ML estimates for materials that may not exist (not simulated directly).

an amorphous SiO$_2$/HfO$_2$ gate stack with 75% Ba–25% La oxide dipole layer was studied in ML-r²SCAN (remark: a learned potential made the glass; this method failed a lab check; the HfO2 is largely crystalline), where its threshold shift equals -1.21 V.
Within ML-r2SCAN+rVV10 with HSE06 band edges, a film of TiN(001) on MoO$_3$(100) (molybdite structure) is found to have an electron barrier of 0.4 eV.
Within ML-r2SCAN+rVV10, Cs$_8$Be$_6$Ge$_6$Sb$_3$As$_9$ [Cm] is found to have a hole mass of 0.5 m_e.
a Cd$_{0.3125}$Zn$_{0.6875}$Se/In$_{0.1875}$Al$_{0.25}$Ga$_{0.5625}$As heterostructure, coherently strained to (001)-oriented Zn$_{0.5}$Mg$_{0.5}$S was studied in ML-HSE06 + SOC (remark: this method failed a lab check), where its hole barrier from the first layer into the second equals -0.8 eV.